Estimates, from a fitted model

ML-estimated static dielectric constant ε_s:
Ge2H21N3O4 = 4.80
Nd0.2La0.8TiTaO6 = 49.6
Rh2Sn2Ta2Yb2O15 = 19.7
melilite-type MgCa2Ge2O7 = 12.6
Nb2Fe0.24Co3.76O9 = 18.4
TiBaSiO5 = 31.1
MgSm2GeO6 = 17.3
AgV0.38Nb0.62O3 = 40.7